ML-r2SCAN gives a-Co43Nb19B22P16 (remark: a learned potential made the glass) a density of 7.61 g/cm^3.
ML-r²SCAN+rVV10 gives amorphous Ge38Te16Se17S29 (remark: a learned potential made the glass) a density of 4.09 g/cm^3.
ML-r²SCAN+rVV10 predicts that melt-quenched amorphous 54.9Ta2O5·36.1ZrO2·9Sc2O3 (remark: a learned potential made the glass) has a density of 7.00 g/cm^3.
ML-r²SCAN+rVV10 predicts that melt-quenched amorphous Si48Sb31Se21 (remark: a learned potential made the glass) has a density of 4.22 g/cm^3.
ML-r²SCAN+rVV10 gives melt-quenched amorphous 72.6SiO2·19.1Li2O·8.3Y2O3 (remark: a learned potential made the glass) a density of 2.80 g/cm^3.
ML-r²SCAN+rVV10 gives melt-quenched amorphous Si0.68Al0.21B0.11O0.845N0.664 (remark: a learned potential made the glass) a density of 2.70 g/cm^3.
ML-r²SCAN+rVV10 predicts that melt-quenched amorphous 69.5Al2O3·18.6HfO2·11.9TiO2 (remark: a learned potential made the glass) has a density of 4.17 g/cm^3.
ML-r2SCAN predicts that a-Fe76Ta12Na12 (remark: a learned potential made the glass) has a density of 7.84 g/cm^3.
ML-r²SCAN+rVV10 gives amorphous B65Si21Zr14 oxynitride with 43% N (remark: a learned potential made the glass) a density of 2.71 g/cm^3.
ML-r2SCAN gives a-Zr38Ca36B16P10 (remark: a learned potential made the glass) a density of 3.45 g/cm^3.
ML-r²SCAN+rVV10 gives melt-quenched amorphous 60Y2O3·22.4HfO2·17.6GeO2 (remark: a learned potential made the glass) a density of 5.75 g/cm^3.
ML-r²SCAN+rVV10 gives melt-quenched amorphous Bi40In7Sb29Te24 (remark: a learned potential made the glass) a density of 6.86 g/cm^3.